Rough figures, taken from calculations and perturbed at random.

The table lists the approximate dielectric-dependent hybrid + spin-orbit coupling Ev(first layer) - Ev(second layer) for the junction between Sr₀.₅Pb₀.₅HfO₃ and KTa₀.₇₅Sb₀.₂₅O₃ on a (001) KTaO₃ substrate as about 1.2 eV.
Note on a Σ = 3 (112) boundary in molybdenum with oxygen occupying interstice 1 (2-fold cell): grain boundary segregation energy per defect with approximate r2SCAN (VASP, on a learned potential's structure, cutoff ev: 450, mesh ang: 32, semicore: True) is -1.49 eV.
The approximate r2SCAN value of the highest TS energy among impurity hops for In-vacancy-assisted migration of In-site B in diindium trioxide (In₂O₃) (Ia-3, No. 206, bixbyite, 3- charge state) is 1.87 eV.
This section concerns a Σ11(113) grain boundary in rhodium with chlorine replacing the host atom at the most spacious site, whose grain boundary segregation energy per defect in approximate r2SCAN is -1.77 eV.
At the approximate r2SCAN with HSE06 band edges level, the hole barrier height for PtSi/SiGe(110) is 0.2 eV.
With exchange and correlation described by approximate dielectric-dependent hybrid + spin-orbit coupling, the Ec(second layer) - Ec(first layer) for the junction between β-Al₀.₂₅In₀.₂₅Ga₁.₅O₃ and β-AlGaO₃ on a (001) β-Ga₂O₃ substrate is 0.83 eV.
For Ta-vacancy-assisted migration of Ta-site Mo in elemental tantalum (Ta) (Im-3m, No. 229, bcc), approximate r2SCAN gives the vacancy formation energy (Evf) as 2.77 eV.
For Na (interstitial) at the boundary between the Si₀.₅Ge₀.₅ layer and the underlying Si(001) (0.84×10¹⁴/cm²) (remark: the alloy is an ordered stand-in), we find the approximate r2SCAN dopant energy at the interface relative to that in bulk Si₀.₅Ge₀.₅ to be -0.04 eV.
Approximate HSE06 binding energy for neutral defects (positive = bound) for a complex of As replacing Si and B replacing Si (As(Si)–B(Si)) in alpha-quartz silicon(IV) oxide (P3₂21, No. 154): 4.1 eV.
Turning to InSe(0001) (P-6m2)/CaF₂(111), the approximate r2SCAN+rVV10 with HSE06 band edges Ec(film) - Ec(substrate) amounts to -4.15 eV.
For reference, the approximate HSE06 binding energy for Fermi energy at mid-gap (positive = bound) for a complex of Sb replacing Ge and a Ge vacancy (Sb(Ge)–V(Ge)) in argutite (germanium(IV) oxide) (remark: v_Ge can rearrange into a lower defect) is about 1.8 eV.
Evaluating the transition level ε(+/0) measured from the VBM for a complex of Ge replacing Si and Mg replacing Si (Ge(Si)–Mg(Si)) in 4H-carborundum (P6₃mc, No. 186) with approximate HSE06 gives 0.88 eV.
Approximate r2SCAN+rVV10 with HSE06 band edges puts the hole barrier height for ML PtTe₂ supported on Co(0001) (remark: this method failed a lab check: a barrier's change between two contacts, against spectra) at about -0.6 eV.
For a complex of Sr replacing Hf and W replacing Hf (Sr(Hf)–W(Hf)) in ordered Hf₀.₅Zr₀.₅O₂ (Pc, No. 7, alloy in an ordered configuration), approximate HSE06 gives the binding energy for Fermi energy at mid-gap (positive = bound) as about 0.42 eV.
The approximate HSE06 value of the migration barrier Em in the [0 0 1] direction for Hf-vacancy-assisted migration of Hf-site La in hafnium(IV) oxide (HfO₂) (P2₁/c, No. 14, monoclinic, 5- charge state) is about 3.03 eV.
